Approximate values from a learned model for real and hypothetical materials:

* Al3 Mg6 Sr2 (P-62m, No. 189): ML-DFT (r2SCAN) predicted electronic band gap 0.00 eV
* LaRu2Rh2 (Fddd), (111) surface: ML-RPBE RPBE adsorption energy of N -0.91 eV
* largely disordered La–a-Al2O3 interface: ML-DFT (r2SCAN) (remark: a learned potential made the glass; this method failed a lab check) Φm,eff 3.36 eV
* a-B2O3-TiO2-La2O3 (molar ratio 45.5:37.4:17.1): ML-r2SCAN with HSE06's shift (remark: a learned potential made the glass; this method failed a lab check) predicted Tauc bandgap Eg 4.44 eV
* a-Si0.82Al0.18O1.16N0.5: ML-hybrid DFT (HSE06) (remark: a learned potential made the glass) predicted Eg (with band tails) 4.84 eV
* interface of BiScO3 with LaGa0.25Y0.75O3 on KTaO3(001): an ML model of a dielectric-dependent hybrid with spin–orbit coupling (remark: this method failed a lab check) valence band offset (first layer relative to the second layer) 0.86 eV
* La12Hf3SiC13 (P-1): ML-DFT (r2SCAN) shear modulus μ 40.4 GPa
* a-SiO2/(In,Ta)Ox/a-HfO2 (In:Ta = 50:50 in the interlayer): ML-DFT (r2SCAN) (remark: a learned potential made the glass; this method failed a lab check; the HfO2 is largely crystalline) ΔVT -0.124 V
* Hf-terminated orthorhombic perovskite-type SrHfO3(010) with a CoAl(110) overlayer: ML-r2SCAN+rVV10 (remark: this method failed a lab check) interfacial work of separation 1.38 J/m^2
* Ag1 Al1 Cl6 Rb2 (P21, No. 4): ML-DFT (r2SCAN) mh* 2.65 m₀
* C4H6InF4NaO2 (P-1, No. 2): ML-r2SCAN+rVV10 electron band mass 2.15 m₀
* C1 In2 Ni6 (Fm-3m, No. 225), (1 0 0) facet: ML-DFT (r2SCAN) surface energy σ 1.63 J/m^2
* Nb1 O4 Tl1 (P2/c, No. 13), (1 0 1) facet: ML-r2SCAN+rVV10 ionization potential 7.22 eV
* amorphous N54Al39P7 oxide: ML-r2SCAN+rVV10 (remark: a learned potential made the glass) energy of formation -1.99 eV/atom
* a-SiO2-HfO2-B2O3 (molar ratio 71.1:25.8:3.1): ML-r2SCAN+rVV10 (remark: a learned potential made the glass) energy of formation -3.09 eV/atom
* Cu1 F12 Li1 Nb1 Ni1 (P1, No. 1): ML-r2SCAN+U mh* 11.1 m₀
* Er3 N1 Se3 (Pnma, No. 62), (1 0 1) facet: ML-DFT (r2SCAN) surface energy σ 0.64 J/m^2
* Li1 S4 Si1 Te1 (P1, No. 1): ML-r2SCAN and r2SCAN+rVV10 static k value 12.3
* NaSbO3/BaTiO3 on KNbO3(001): an ML model of a dielectric-dependent hybrid with spin–orbit coupling (remark: this method failed a lab check) conduction band offset (second layer relative to the first layer) 1.21 eV
* a-Cu70Si17H13 (mass density 2.152 g cm⁻³): ML-r2SCAN+rVV10 (remark: a learned potential made the glass) energy of formation 0.15 eV/atom
* monolayer InSe contacted by ZrC(100): ML-r2SCAN+rVV10 work per unit area to rigidly separate the interface 0.48 J/m^2
* Ag1 Al2 O6 Sb1 (Cmc21, No. 36): ML-DFT (r2SCAN) predicted electronic band gap 1.98 eV
* Fe3 Mn1 Y2 (R-3m, No. 166), (02-21) facet: ML-RPBE CO adsorption energy using the revised PBE functional of Hammer, Hansen and Nørskov -2.39 eV
* Mg2Ni2SO3 (P-1): ML-DFT (r2SCAN) mh* 1.57 m₀